Li2O3SnZn [P2_13]
functional: ML-HSE06
predicted smallest direct band-gap energy E_g,dir: 3.67 eV

K2Li2SnS4 [C2/m]
functional: ML-HSE06
predicted smallest direct band-gap energy E_g,dir: 2.33 eV

BrCl3H2Sn [P-1]
functional: ML-HSE06
predicted smallest direct band-gap energy E_g,dir: 4.29 eV

Br6CeKNa [P-31c]
functional: ML-r2SCAN+U
predicted smallest direct band-gap energy E_g,dir: 1.63 eV

C16H24BeCl2O8 [P-1]
functional: ML-HSE06
predicted smallest direct band-gap energy E_g,dir: 4.09 eV

NiP2S6 [C2/c]
functional: ML-r2SCAN
predicted smallest direct band-gap energy E_g,dir: 1.05 eV

AlInMoO6 [P4_2nm]
functional: ML-r2SCAN
predicted smallest direct band-gap energy E_g,dir: 1.55 eV

AgGaSe4Zn2 [I-4]
functional: ML-GW (G₀W₀@r2SCAN)
predicted smallest direct band-gap energy E_g,dir: 1.88 eV

CaFe4O13Si3 [P-3]
functional: ML-HSE06
predicted smallest direct band-gap energy E_g,dir: 4.42 eV

As2F7HfPr3 [P-3m1]
functional: ML-HSE06
remark: 4f levels left out
predicted smallest direct band-gap energy E_g,dir: 1.39 eV

ordered MgTe0.6S0.4 [P-4m2]
functional: ML-r2SCAN+rVV10
predicted smallest direct band-gap energy E_g,dir: 2.38 eV

SrTe2Tl2 [R-3m]
functional: ML-HSE06
predicted smallest direct band-gap energy E_g,dir: 1.74 eV